Surrogate-model predictions

- monoclinic HfO2 [P21/c], Mg on Hf's site next to Mn on Hf's site: ML-predicted HSE binding energy (positive if they attract) (between neutral defects) 0.74 eV